Estimates for ideal, clean interfaces

## Imma Ca3GeO(011) on Cccm SrGa2Te4(110)
ML-predicted r2SCAN+rVV10 results
ideal work of separation: 1.71 J m⁻²

## In(101)/Mg-terminated MgB2(0001)
ML-predicted r2SCAN+rVV10 results
remark: this method has passed no lab check, and failed one on pairs that react
ideal work of separation: 1.45 J m⁻²

## orthorhombic CaTi2O4(001) with a tetragonal Zr9S2(101) overlayer
ML-predicted r2SCAN+rVV10 results
ideal work of separation: 2.44 J m⁻²

## Cmc21 Si2N2O(110) on P21 HfZrO4(001) [ferroelectric hafnia (100)]
ML-predicted r2SCAN+rVV10 results
ideal work of separation: 2.71 J m⁻²

## oP10-CrB4(101) with a bcc K(100) overlayer
ML-predicted r2SCAN+rVV10 results
ideal work of separation: 1.29 J m⁻²

## rhombohedral CuRhO2(10-14) with an orthorhombic TcP3(100) overlayer
ML-predicted r2SCAN+rVV10 results
ideal work of separation: 1.98 J m⁻²

## rhombohedral KErS2(0001) with a CsCl-type YbPd(110) overlayer
ML-predicted r2SCAN+rVV10 results
remark: this method failed a lab check: work of separation
ideal work of separation: 0.35 J m⁻²

## orthorhombic CsO(010) with a monoclinic As2S3(010) overlayer
ML-predicted r2SCAN+rVV10 results
ideal work of separation: 0.42 J m⁻²

## wurtzite-derived Mg2PN3(100) with an orthorhombic IrGe(011) overlayer
ML-predicted r2SCAN+rVV10 results
remark: this method failed a lab check: work of separation
ideal work of separation: 1.61 J m⁻²

## tetragonal ZnF2(110) with an orthorhombic CaSO4(100) overlayer
ML-predicted r2SCAN+rVV10 results
ideal work of separation: 0.47 J m⁻²

## hexagonal Ta2GaC(0001) with a tetragonal Zr5Te4(100) overlayer
ML-predicted r2SCAN+rVV10 results
ideal work of separation: 2.06 J m⁻²

## orthorhombic MoP2(010) with a hexagonal Mg(0001) overlayer
ML-predicted r2SCAN+rVV10 results
ideal work of separation: 1.61 J m⁻²